Surrogate-model predictions for real and hypothetical materials:

ML-r2SCAN meta-GGA gives hexagonal KMg(CO3)F (space group P-6m2) a largest longitudinal piezoelectric modulus d of 2.4 pC/N. ML-r2SCAN meta-GGA gives MgLa2S4 (space group I-42d) a largest longitudinal piezoelectric modulus d of 9.4 pC/N. ML-r2SCAN and HSE06 predicts that triclinic MnAl2SeO3 (space group P1) has a largest longitudinal piezoelectric modulus d of 5.2 pC/N. ML-r2SCAN+rVV10 and r2SCAN predicts that AgIn3P2Se2 (space group P-4m2) has a largest longitudinal piezoelectric modulus d of 3.3 pC/N. ML-r2SCAN meta-GGA predicts that triclinic Ca12CoMn3Zr16O48 (space group P1) has a largest longitudinal piezoelectric modulus d of 3.2 pC/N. ML-r2SCAN meta-GGA predicts that monoclinic Cu2HgSiTe2S2 (space group C2) has a largest longitudinal piezoelectric modulus d of 5.3 pC/N. ML-r2SCAN+rVV10 and r2SCAN gives BaMn3Se4 (space group Amm2) a largest longitudinal piezoelectric modulus d of 6.1 pC/N. ML-r2SCAN and HSE06 gives tetragonal Li2CuVSe4 (space group P-42m) a largest longitudinal piezoelectric modulus d of 5.1 pC/N. ML-r2SCAN+rVV10 and r2SCAN predicts that tetragonal Cu2BeGeTe4 (space group I-4) has a largest longitudinal piezoelectric modulus d of 1.4 pC/N. ML-r2SCAN meta-GGA predicts that orthorhombic Li2AsO2N (space group Cmc21) has a largest longitudinal piezoelectric modulus d of 6.5 pC/N. ML-r2SCAN meta-GGA gives tetragonal Ag3Ga2InSe6 (space group I-4) a largest longitudinal piezoelectric modulus d of 7.5 pC/N. ML-r2SCAN meta-GGA gives BiCo3(AlO3)4 (space group Pmm2) a largest longitudinal piezoelectric modulus d of 3.0 pC/N. ML-r2SCAN meta-GGA predicts that orthorhombic Mg2GeSiP4 (space group Pmn21) has a largest longitudinal piezoelectric modulus d of 3.0 pC/N. ML-r2SCAN meta-GGA predicts that trigonal BAlN2 (space group P3m1) has a largest longitudinal piezoelectric modulus d of 4.4 pC/N. ML-r2SCAN meta-GGA predicts that hexagonal SmBiO3 (space group P63cm) has a largest longitudinal piezoelectric modulus d of 9.1 pC/N. ML-r2SCAN and HSE06 gives SrRhTeO6 (space group P312) a largest longitudinal piezoelectric modulus d of 2.3 pC/N. ML-r2SCAN meta-GGA gives tetragonal MgCdSi2Sb4 (space group I-4) a largest longitudinal piezoelectric modulus d of 0.8 pC/N. ML-r2SCAN+rVV10 and HSE06 predicts that Ba5Fe4O11 (space group Pmn21) has a largest longitudinal piezoelectric modulus d of 4.8 pC/N. ML-r2SCAN meta-GGA predicts that monoclinic Li6AsSe5I (space group Cc) has a largest longitudinal piezoelectric modulus d of 10.6 pC/N. ML-r2SCAN+rVV10 and r2SCAN gives rhombohedral BiScTe3 (space group R3m) a largest longitudinal piezoelectric modulus d of 29.6 pC/N. ML-r2SCAN+U gives trigonal CoInSeO6 (space group P312) a largest longitudinal piezoelectric modulus d of 1.2 pC/N. ML-r2SCAN meta-GGA gives rhombohedral RbBe2(BO3)F2 (space group R32) a largest longitudinal piezoelectric modulus d of 0.0 pC/N. ML-r2SCAN meta-GGA predicts that triclinic BaAl2GeS6 (space group P1) has a largest longitudinal piezoelectric modulus d of 15.5 pC/N. ML-r2SCAN meta-GGA gives tetragonal HgGaAlS4 (space group I-4) a largest longitudinal piezoelectric modulus d of 5.6 pC/N. ML-r2SCAN meta-GGA gives orthorhombic PdSiSe (space group Pca21) a largest longitudinal piezoelectric modulus d of 3.3 pC/N. ML-r2SCAN meta-GGA predicts that triclinic RbNb3IrIO11 (space group P1) has a largest longitudinal piezoelectric modulus d of 22.5 pC/N. ML-r2SCAN meta-GGA gives tetragonal NaCd2AlO4 (space group I-42m) a largest longitudinal piezoelectric modulus d of 16.7 pC/N. ML-r2SCAN meta-GGA predicts that tetragonal Y2Se3O12 (space group P-421m) has a largest longitudinal piezoelectric modulus d of 2.7 pC/N. ML-r2SCAN+rVV10 and r2SCAN gives Rb2S5 (space group P212121) a largest longitudinal piezoelectric modulus d of 2.0 pC/N. ML-r2SCAN meta-GGA gives Sr2HgZrSe5 (space group Cmc21) a largest longitudinal piezoelectric modulus d of 13.5 pC/N. ML-r2SCAN meta-GGA gives tetragonal Sn3V2O8 (space group P42cm) a largest longitudinal piezoelectric modulus d of 16.4 pC/N. ML-r2SCAN meta-GGA predicts that cubic GeFeSnO3 (space group P213) has a largest longitudinal piezoelectric modulus d of 14.6 pC/N.